Formula; Space group; System; Theory; Remark; Result
Zn3TeS2; Cc; tellurium-on-zinc antisite defect, growth conditions giving the lowest defect formation energy; ML-r²SCAN with HSE06 band edges; further charges may be stable; defect formation energy at mid-gap 2.60 eV
SnCu4SrSe2S2; Pc; tin vacancy, growth conditions giving the lowest defect formation energy; ML-r²SCAN with HSE06 band edges; further charges may be stable; defect formation energy at mid-gap 0.50 eV
ordered PbZr0.75Ti0.25O3; P1; chlorine-on-oxygen substitution, growth conditions giving the lowest defect formation energy; ML-r²SCAN with HSE06 band edges; further charges may be stable; defect formation energy at mid-gap 1.42 eV
ZnP2; P21/c; O on P's site; an ML model of the study of a defect (r²SCAN, against HSE06's band edges); further charges may be stable; ΔHf of the defect at EF = E_VBM + Eg/2 in its most favorable growth limit 2.18 eV
GeO; Pca21; interstitial F, in the growth that favours it most; ML-r²SCAN+rVV10 with HSE06 band edges; further charges may be stable; defect formation energy at mid-gap 0.80 eV
NiAgSbO3; P212121; nickel-on-antimony antisite defect, growth conditions giving the lowest defect formation energy; ML-r²SCAN with HSE06 band edges; further charges may be stable; defect formation energy at mid-gap 1.61 eV
AlCu5O4; R-3m; oxygen vacancy, growth conditions giving the lowest defect formation energy; ML-r²SCAN with HSE06 band edges; further charges may be stable; defect formation energy at mid-gap 1.88 eV
TcCd2Ti7Gd2O21; R3m; chlorine-on-oxygen substitution; an ML model of the study of a defect (r²SCAN, against HSE06's band edges); further charges may be stable; ΔHf of the defect at EF = E_VBM + Eg/2 in its most favorable growth limit 1.39 eV
Mg2P2Se6; R-3; rhenium-on-selenium substitution, growth conditions giving the lowest defect formation energy; ML-r²SCAN+rVV10 with HSE06 band edges; further charges may be stable; defect formation energy at mid-gap 4.52 eV
Ga2InN3; Cmc21; manganese-on-gallium substitution; an ML model of the study of a defect (r²SCAN, against HSE06's band edges); further charges may be stable; ΔHf of the defect at EF = E_VBM + Eg/2 in its most favorable growth limit 0.75 eV
Hf3Ba4O10; I4/mmm; erbium-on-barium substitution, growth conditions giving the lowest defect formation energy; ML-r²SCAN with HSE06 band edges; further charges may be stable; defect formation energy at mid-gap 0.35 eV
Ag3Sn2Si3Sb6; I-43m; Te on Sb's site, in the growth that favours it most; ML-r²SCAN with HSE06 band edges; further charges may be stable; defect formation energy at mid-gap 0.95 eV
ordered Sn0.5Ge0.5O2; I41/amd; oxygen vacancy; an ML model of the study of a defect (r²SCAN, against HSE06's band edges); further charges may be stable; ΔHf of the defect at EF = E_VBM + Eg/2 in its most favorable growth limit -0.12 eV
CsYS2; R-3m; Y on Cs's site, in the growth that favours it most; ML-r²SCAN+rVV10 with HSE06 band edges; further charges may be stable; defect formation energy at mid-gap 0.24 eV
CuBe2AlSe4; I-4; interstitial Cu; an ML model of the study of a defect (r²SCAN, against HSE06's band edges); further charges may be stable; ΔHf of the defect at EF = E_VBM + Eg/2 in its most favorable growth limit 2.21 eV
ordered Si0.5Sn0.5AgTe0.5S1.5; P1; sulfur vacancy, growth conditions giving the lowest defect formation energy; ML-r²SCAN+rVV10 with HSE06 band edges; further charges may be stable; defect formation energy at mid-gap 1.15 eV
ordered Ge0.5Si0.5; F-43m; scandium-on-silicon substitution, growth conditions giving the lowest defect formation energy; ML-r²SCAN with HSE06 band edges; further charges may be stable; defect formation energy at mid-gap 2.67 eV
ordered Ga0.75Al0.25P; I-42m; interstitial hydrogen atom; an ML model of the study of a defect (r²SCAN, against HSE06's band edges); further charges may be stable; ΔHf of the defect at EF = E_VBM + Eg/2 in its most favorable growth limit 2.21 eV
TiCa4N4; P-1; indium-on-titanium substitution, growth conditions giving the lowest defect formation energy; ML-r²SCAN with HSE06 band edges; further charges may be stable; defect formation energy at mid-gap 1.23 eV
TaTlS3; Pnma; tungsten-on-tantalum substitution, growth conditions giving the lowest defect formation energy; ML-r²SCAN with HSE06 band edges; further charges may be stable; defect formation energy at mid-gap 0.81 eV
barium metastannate (BaSnO3); Pm-3m; interstitial hydrogen atom, growth conditions giving the lowest defect formation energy; ML-r²SCAN with HSE06 band edges; further charges may be stable; defect formation energy at mid-gap -0.07 eV
magnesium diselenite (MgSe2O5); Pbcn; interstitial hydrogen atom, growth conditions giving the lowest defect formation energy; ML-r²SCAN with HSE06 band edges; further charges may be stable; defect formation energy at mid-gap 1.30 eV
SnMgAg2S4; I-4; tellurium-on-tin substitution, growth conditions giving the lowest defect formation energy; ML-r²SCAN with HSE06 band edges; further charges may be stable; defect formation energy at mid-gap 1.54 eV
V3GaFe3AsO16; P2/c; As vacancy, in the growth that favours it most; ML-r²SCAN with HSE06 band edges; further charges may be stable; defect formation energy at mid-gap 6.13 eV